{"compound": "NaBaAgSnS4", "space_group": "I-4, tetragonal", "method": "ML-r²SCAN+rVV10", "hole mass [m_e]": 0.8}